Approximate values from a learned model for real and hypothetical materials (not first-principles results):

a-Ga46Sb23Te31
functional: ML-r2SCAN+rVV10
remark: a learned potential made the glass
density: 5.60 g/cm³

a-Si–C–N–H (74 at.% Si, 5 at.% C, 3 at.% N and 18 at.% H, 1.908 g/cm3)
functional: ML-r2SCAN+rVV10
remark: a learned potential made the glass
Young's modulus: 74 GPa